LaBi2Si2(103) slab (I4/mmm, tetragonal) / ML-RPBE / adsorption energy of H by RPBE 0.1 eV
Pd3Sb(111) slab (Pm-3m, cubic) / ML-RPBE / adsorption energy of O by RPBE 1.5 eV